Rough figures, taken from calculations and perturbed at random

| Formula | Space group | System | Theory | Remark | Result |
|---|---|---|---|---|---|
| beta-Ga2O3 | - | nitrogen replacing oxygen complexed with a vacant oxygen site | approximate HSE06 | - | complex binding energy (positive if bound) for Fermi level at the host's own trapped hole's level -2.76 eV |
| HfSiO4 | I41/amd, tetragonal | aluminum replacing silicon complexed with a vacant oxygen site | approximate HSE06 | - | complex binding energy (positive if bound) for neutral pair from neutral constituents 3.1 eV |
| α-GaN | - | iron replacing gallium complexed with germanium replacing gallium | approximate HSE06 | - | (+/0) level relative to the valence band maximum 2.19 eV |
| monoclinic HfO2 | P21/c | S on O's site next to a vacancy of Hf | approximate HSE06 | the host may rearrange around S_O–v_Hf(+4); S_O–v_Hf can rearrange into a lower defect; the host may rearrange around v_Hf(0) | complex binding energy (positive if bound) for S_O[4+] + Va_Hf[0] -> (S_O-Va_Hf)[4+] 8.81 eV |
| zinc-blende InP | F-43m, cubic | carbon replacing phosphorus complexed with cadmium replacing indium | approximate HSE06 | C_P–Cd_In can rearrange into a lower defect | complex binding energy (positive if bound) for C_P[-] + Cd_In[-] + h⁺ -> (C_P-Cd_In)[-] 0.06 eV |
| ZnTe | F-43m, cubic | nitrogen replacing tellurium complexed with a vacant zinc site | approximate HSE06 | N_Te–v_Zn can rearrange into a lower defect | complex binding energy (positive if bound) for N_Te[-] + Va_Zn[0] + h⁺ -> (N_Te-Va_Zn)[0] 0.46 eV |
| monoclinic ZrO2 | P21/c, monoclinic | gallium replacing zirconium complexed with niobium replacing zirconium | approximate HSE06 | the host may rearrange around Ga_Zr–Nb_Zr(+2); the host may rearrange around Ga_Zr(+2) | complex binding energy (positive if bound) for Fermi level at the host's own trapped hole's level 0.03 eV |
| alpha-quartz SiO2 | P3221, trigonal | nitrogen replacing oxygen complexed with nitrogen replacing oxygen | approximate HSE06 | the host may rearrange around N_O–N_O(+3); N_O–N_O(+3) may not be converged; the host may rearrange around N_O–N_O(+2) | (3+/2+) level's depth below the conduction band minimum 7.32 eV |
| α-Al2O3 | R-3c | C on O's site next to Si on Al's site | approximate HSE06 | C_O–Si_Al(+5) has rearranged away from the named sites; C_O–Si_Al(+5) may not be converged; the host may rearrange around C_O–Si_Al(+5) | (5+/3+) level relative to the valence band maximum 1.35 eV |
| fcc Rh | - | rhodium-vacancy-assisted migration of rhodium-site chromium | approximate r2SCAN | - | energy barrier for three-dimensional migration 1.95 eV |
| cubic BAs | F-43m, cubic | silicon replacing arsenic complexed with a vacant boron site | approximate HSE06 | - | (-/2-) level relative to the valence band maximum 1.73 eV |
| 4H-SiC | - | carbon-on-silicon antisite defect complexed with fluorine in an interstitial position | approximate HSE06 | C_Si–F_i can rearrange into a lower defect | complex binding energy (positive if bound) for Fermi level at the conduction band minimum -0.7 eV |